ML-r2SCAN predicts that hafnium scandium aluminum silicon oxynitride glass (Sc/(Hf+Sc+Al+Si) = 0.3, Al/(Hf+Sc+Al+Si) = 0.13, Si/(Hf+Sc+Al+Si) = 0.12, N/(N+O) = 0.48) (remark: a learned potential made the glass) has an ε(0) of 20.0. ML-r2SCAN predicts that a (011)-oriented surface of Sc<sub>2</sub>ZrAs (Cmcm) has a surface energy γ of 1.44 J/m^2. ML-r2SCAN+D3 gives Se<sub>0.66</sub>Ge<sub>0.18</sub>Sb<sub>0.16</sub> glass (remark: a learned potential made the glass) a formation energy of -0.18 eV/atom. ML-r2SCAN+U and HSE06 predicts that Rb2AlCl5·H2O (Pnma, orthorhombic) has a static dielectric constant κ of 5.95. ML-r2SCAN gives a (001)-oriented surface of CuScSnSe<sub>3</sub> (P2<sub>1</sub>/m) a hydrogen adsorption energy calculated with the r²SCAN functional of 0.99 eV. ML-r2SCAN gives BaSr3Si4P8 (P1) a modulus of rigidity (G) of 30.5 GPa. ML-r2SCAN+U predicts that CdFeSnF6 (P-1) (at 300 K) has an isotopically pure lattice thermal conductivity of 1.16 W m⁻¹ K⁻¹. an ML model of a dielectric-dependent hybrid + spin-orbit coupling gives the interface of β-Al<sub>1.25</sub>In<sub>0.25</sub>Ga<sub>0.5</sub>O<sub>3</sub> with β-(Al<sub>x</sub>Ga<sub>1−x</sub>)<sub>2</sub>O<sub>3</sub> (x = 0.125), pseudomorphic on β-Al<sub>0.25</sub>Ga<sub>1.75</sub>O<sub>3</sub>(−201) (remark: this method failed a lab check) a CBO (β-Al<sub>0.25</sub>Ga<sub>1.75</sub>O<sub>3</sub> − β-Al<sub>1.25</sub>In<sub>0.25</sub>Ga<sub>0.5</sub>O<sub>3</sub>) of -0.59 eV. ML-r2SCAN+rVV10 with HSE06 band edges gives Rh(100) (Fm-3m) deposited on BaAl<sub>2</sub>O<sub>4</sub>(0001) (P6<sub>3</sub>22) (remark: this method failed a lab check) an n-type SBH of 2.33 eV. ML-r2SCAN+rVV10 with HSE06 band edges gives F-43m ZnSe(110) on Fm-3m Mg2Si(111) a VBO (ZnSe − Mg<sub>2</sub>Si) of -1.34 eV. ML-r2SCAN gives a (0001)-oriented surface of CoSiO<sub>3</sub> (R-3) a surface energy γ of 0.98 J/m^2. ML-r2SCAN gives the amorphous ZrO<sub>2</sub>–crystalline CoRu interface, interfacial oxygen 2 nm⁻² (remark: a learned potential made the glass; this method failed a lab check) an effective work function (EWF) of 4.70 eV. ML-r2SCAN gives the a-SiO<sub>2</sub>/tellurium oxide/a-HfO<sub>2</sub> heterostructure with an interlayer cation sheet density of 10.9×10¹⁴ cm⁻² (remark: a learned potential made the glass; this method failed a lab check; the HfO2 is largely crystalline) a change in threshold voltage of -0.913 V. ML-r2SCAN predicts that Cd<sub>3</sub>(AsO<sub>4</sub>)Br (P2<sub>1</sub>3) has a predicted VBM–CBM gap of 2.70 eV. ML-r2SCAN gives Ti<sub>8</sub>BeB<sub>15</sub> (P-6m2) a modulus of rigidity (G) of 249 GPa. ML-r2SCAN+rVV10 with HSE06 band edges gives P63/mmc La(0001) on Pnma Li3PO4(100) (remark: this method failed a lab check) an n-type SBH of 2.35 eV. ML-r2SCAN+rVV10 gives AsP (R-3m) a predicted VBM–CBM gap of 0.00 eV. ML-r2SCAN with HSE06 band edges gives Ni<sub>4</sub>B<sub>3</sub> on top of H-terminated diamond(111) (remark: this method failed a lab check) an n-type SBH of 4.69 eV. ML-HSE06 gives O on P's site in In3AsP2 (Cc) (remark: further charges may be stable) a donor level (+/0) above E<sub>v</sub> of 1.02 eV. ML-r2SCAN+rVV10 with HSE06 band edges predicts that a Pt<sub>3</sub>Sn(111)/berlinite-structured GaPO<sub>4</sub>(01−12) stack has an n-type SBH of 2.93 eV. ML-r2SCAN+rVV10 gives Cs<sub>15</sub>MnCu<sub>7</sub>Ge<sub>7</sub>Te<sub>30</sub> (P-1) a mean κ<sub>lat</sub> at 300 K with no phonon–isotope scattering (r2SCAN phonon BTE) of 0.296 W m⁻¹ K⁻¹. an ML model of a dielectric-dependent hybrid + spin-orbit coupling predicts that SrSnO3/K0.5Ag0.5Ta0.75Sb0.25O3 on CaZr0.5Ge0.5O3(001) (remark: this method failed a lab check) has a CBO (K<sub>0.5</sub>Ag<sub>0.5</sub>Ta<sub>0.75</sub>Sb<sub>0.25</sub>O<sub>3</sub> − SrSnO<sub>3</sub>) of -0.26 eV. ML-r2SCAN+U gives Sr<sub>3</sub>CuMnO<sub>6</sub> (R-3m) a compression modulus of 121 GPa. ML-r2SCAN+D3 predicts that Ge<sub>0.33</sub>S<sub>0.32</sub>Pb<sub>0.31</sub>Se<sub>0.04</sub> glass (remark: a learned potential made the glass) has a formation energy of -0.31 eV/atom.